Estimated by a model fitted to DFT

Within surrogate r2SCAN+rVV10, P6/mmm NbAu2(11-20) on P-6m2 MoP(0001) is found to have a work of separation (WoS) of 4.56 J m⁻².

the TiO2(101) (I4_1/amd)/Ge2ON2(110) interface was studied in surrogate r2SCAN+rVV10, where its work of separation (WoS) equals 1.58 J m⁻².

the Ni2Ge(100)/YPt2(110) interface was studied in surrogate r2SCAN+rVV10, where its work of separation (WoS) equals 3.25 J m⁻².

the SrS(100)/Ba3MgNb2O9(10-12) interface was studied in surrogate r2SCAN+rVV10, where its work of separation (WoS) equals 0.81 J m⁻².

P-6m2 LiPd(0001) on Pmmn Cu3Al(100) was studied in surrogate r2SCAN+rVV10, where its work of separation (WoS) equals 3.18 J m⁻².

the Ag2F(10-10)/TiRu(110) interface was studied in surrogate r2SCAN+rVV10, where its work of separation (WoS) equals 3.01 J m⁻².

Within surrogate r2SCAN+rVV10, I4/mmm ZrH2(101) on Fm-3m Pd(110) is found to have a work of separation (WoS) of 3.59 J m⁻².

the PrMg(110)/ScGe(111) interface was studied in surrogate r2SCAN+rVV10, where its work of separation (WoS) equals 1.76 J m⁻².

the V3Sb(100)/Fe2B(001) interface was studied in surrogate r2SCAN+rVV10, where its work of separation (WoS) equals 4.92 J m⁻².

the PdSb2(111)/Pd(111) interface was studied in surrogate r2SCAN+rVV10, where its work of separation (WoS) equals 2.9 J m⁻².

Within surrogate r2SCAN+rVV10, R-3m NaRhO2(0001) on P63mc GaN(0001)A is found to have a work of separation (WoS) of 1.48 J m⁻².

the MnPd(110)/SrNb4O6(001) interface was studied in surrogate r2SCAN+rVV10, where its work of separation (WoS) equals 1.42 J m⁻².

C2/c Cu6Sn5(001) on Pbcn Rh2O3(010) was studied in surrogate r2SCAN+rVV10 (remark: this method failed a lab check: work of separation), where its work of separation (WoS) equals 2.24 J m⁻².

Within surrogate r2SCAN+rVV10, the Nb(100)/InSb(100) interface (remark: this method failed a lab check: work of separation) is found to have a work of separation (WoS) of 2.78 J m⁻².

Within surrogate r2SCAN+rVV10, the Ba2CaWO6(110)/ScPO4(110) interface is found to have a work of separation (WoS) of 1.03 J m⁻².

the Sc5Ge3(0001)/BaZnOS(011) interface was studied in surrogate r2SCAN+rVV10 (remark: this method failed a lab check: work of separation), where its work of separation (WoS) equals 1.92 J m⁻².